Estimated by a model fitted to DFT

Task: estimate the ML-r2SCAN+rVV10 result for P63/mmc Re(0001) on Cmcm ScGe(010).
Answer: separation work 3.07 J/m^2

Task: estimate the ML-r2SCAN+rVV10 result for Im-3m W(111)/P-31m Ta2N(0001).
Answer: separation work 5.4 J/m^2

Task: estimate the ML-r2SCAN+rVV10 result for Cmce BaB2Se6(001)/P-4m2 Ga2AsP(112) [zincblende (110)].
Answer: separation work 0.27 J/m^2

Task: estimate the ML-r2SCAN+rVV10 result for I4/mmm WSi2(001)/R-3m RbNdSe2(10-14) (remark: this method failed a lab check: work of separation).
Answer: separation work 0.94 J/m^2

Task: estimate the ML-r2SCAN+rVV10 result for P-3m1 HfSe2(0001)/R-3m GeSb2Te4(0001).
Answer: separation work 0.25 J/m^2

Q: What does ML-r2SCAN+rVV10 give for C2/m Ni3Sn4(001)/P6_3/mmc Re(0001)?
A: The separation work is 3.26 J/m^2.

Task: estimate the ML-r2SCAN+rVV10 result for Pm-3m NdCd(100)/Pnma Ru4Si3(001).
Answer: separation work 3.78 J/m^2

Task: estimate the ML-r2SCAN+rVV10 result for Ru(0001) on WSi-ended W5Si3(110) (W5Si3 structure) (remark: this method has passed no lab check, and failed one on pairs that react).
Answer: ideal work of separation (W_sep) 5.16 J/m^2

Task: estimate the ML-r2SCAN+rVV10 result for Im-3m V(110)/I4/mcm Hf2Si(001).
Answer: separation work 4.13 J/m^2

Q: What does ML-r2SCAN+rVV10 give for P4_2/mnm TaO2(100)/Pnma PtGe(011)?
A: The separation work is 0.75 J/m^2.

Q: What does ML-r2SCAN+rVV10 give for P-6m2 MoP(10-11)/Pm-3m AuZn(100)?
A: The separation work is 3.02 J/m^2.

Q: What does ML-r2SCAN+rVV10 give for NiAl(110)/ZnF2(100) (rutile type) (remark: this method has passed no lab check, and failed one on pairs that react)?
A: The ideal work of separation (W_sep) is 0.77 J/m^2.

Task: estimate the ML-r2SCAN+rVV10 result for Fm-3m VH2(111)/Fd-3m LuIr2(110).
Answer: separation work 3.41 J/m^2

Q: What does ML-r2SCAN+rVV10 give for Pm-3n Nb3Sn(111)/R-3m PdCoO2(0001)?
A: The separation work is 5.03 J/m^2.

Q: What does ML-r2SCAN+rVV10 give for Pm-3m LaSn3(100)/Pbam Pb3O4(100) (remark: this method failed a lab check: work of separation)?
A: The separation work is 2.54 J/m^2.

Q: What does ML-r2SCAN+rVV10 give for P4_2/mnm TaO2(100)/P6_3/mmc WS2(0001) (remark: this method failed a lab check: work of separation)?
A: The separation work is 0.23 J/m^2.

Q: What does ML-r2SCAN+rVV10 give for P63/mmc WB2(0001) on I41/amd Sn(101)?
A: The separation work is 3.16 J/m^2.

Q: What does ML-r2SCAN+rVV10 give for Rh(111)/TiAl-terminated Ti3AlN(001) (antiperovskite type) (remark: this method has passed no lab check, and failed one on pairs that react)?
A: The ideal work of separation (W_sep) is 4.84 J/m^2.

Task: estimate the ML-r2SCAN+rVV10 result for I4/mmm NbPd3(001)/Cmc2_1 BaMgF4(010) (remark: this method failed a lab check: work of separation).
Answer: separation work 0.69 J/m^2

Q: What does ML-r2SCAN+rVV10 give for R-3m RbNdO2(10-14)/C222_1 Y3TaO7(100)?
A: The separation work is 1.31 J/m^2.

Q: What does ML-r2SCAN+rVV10 give for R-3m Ba3P2O8(01-15)/I4_1/amd HfSiO4(101)?
A: The separation work is 1.76 J/m^2.

Q: What does ML-r2SCAN+rVV10 give for P4/nmm BaZrN2(001)/Pmmm KAuO2(010)?
A: The separation work is 0.41 J/m^2.

Q: What does ML-r2SCAN+rVV10 give for P4/nmm PaAs2(001)/I4/m Ti4O5(001)?
A: The separation work is 1.44 J/m^2.

Q: What does ML-r2SCAN+rVV10 give for Pm-3m Sc3InN(110) on P4/mbm Nb3B2(100)?
A: The separation work is 3.42 J/m^2.

Q: What does ML-r2SCAN+rVV10 give for P6_3/mmc Nb2GaC(10-10)/Fm-3m VN(100)?
A: The separation work is 1.87 J/m^2.

Task: estimate the ML-r2SCAN+rVV10 result for Ag(111) on C-ended Ti3AlC(111) (antiperovskite structure) (remark: this method has passed no lab check, and failed one on pairs that react).
Answer: ideal work of separation (W_sep) 2.31 J/m^2

Q: What does ML-r2SCAN+rVV10 give for P4_2/mnm RuO2(100)/I4/mmm NbGa3(001)?
A: The separation work is 3.05 J/m^2.

Q: What does ML-r2SCAN+rVV10 give for Ccce AuSn4(110)/P-4m2 HgCdTe2(100) [zincblende (110)] (remark: this method failed a lab check: work of separation)?
A: The separation work is 0.5 J/m^2.

Task: estimate the ML-r2SCAN+rVV10 result for Pm-3m TiIr3(111) on P63/mmc Ti(10-11).
Answer: separation work 5.53 J/m^2

Task: estimate the ML-r2SCAN+rVV10 result for Fd-3m Bi2Ru2O7(110)/Pm-3n Mo3Ga(110).
Answer: separation work 3.65 J/m^2

Task: estimate the ML-r2SCAN+rVV10 result for P6_3mc CdSe(0001)A/F-43m GaSb(111)A.
Answer: separation work 0.9 J/m^2

Q: What does ML-r2SCAN+rVV10 give for Fm-3m CoSi2(110)/P6/mmm NbB2(10-11)?
A: The separation work is 3.16 J/m^2.